Predictions of a model fitted to DFT for real and hypothetical materials (not simulated directly)

Sn4InIr3La2 [P-4m2] was studied in ML-DFT (r2SCAN), where its predicted electronic band gap equals 0.00 eV.

Sn4Ir4O11 [P1] was studied in ML-DFT (r2SCAN), where its predicted electronic band gap equals 0.00 eV.